Estimated by a model fitted to DFT

Task: estimate the surrogate r2SCAN+rVV10 result for a hexagonal NbN(10-10)/AuCu3-type TmIn3(100) stack.
Answer: work of separation (WoS) 2.01 J/m²

Q: What does surrogate r2SCAN+rVV10 give for a cubic BaNbO3(111)/orthorhombic LaInO3(110) stack (remark: this method failed a lab check: work of separation)?
A: The work of separation (WoS) is 3.14 J/m².

Q: What does surrogate r2SCAN+rVV10 give for P4/mmm CuAu(110) on Fm-3m VH2(110)?
A: The work of separation (WoS) is 2.37 J/m².

Q: What does surrogate r2SCAN+rVV10 give for a cubic InAs(100)/hexagonal GdInO3(10-10) stack?
A: The work of separation (WoS) is 1.28 J/m².

Task: estimate the surrogate r2SCAN+rVV10 result for a CsCl-type PrCd(100)/β-ThCl4(001) stack (remark: this method failed a lab check: work of separation).
Answer: work of separation (WoS) 1.23 J/m²

Task: estimate the surrogate r2SCAN+rVV10 result for a pyrochlore Bi2Ir2O7(111)/trigonal SnS2(0001) stack (remark: this method failed a lab check: work of separation).
Answer: work of separation (WoS) 1.03 J/m²

Q: What does surrogate r2SCAN+rVV10 give for a fcc Au(110)/bcc W(110) stack?
A: The work of separation (WoS) is 3.66 J/m².

Q: What does surrogate r2SCAN+rVV10 give for P63/mmc Mo2GaC(0001) on Fd-3m HfMo2(110)?
A: The work of separation (WoS) is 5.12 J/m².